* ZnHfSe2 (P63/mmc), (10-12) slab: ML-r²SCAN surface energy 0.41 J/m2
* RaRuO3 (Pnma), (120) slab: ML-r²SCAN surface energy 0.89 J/m2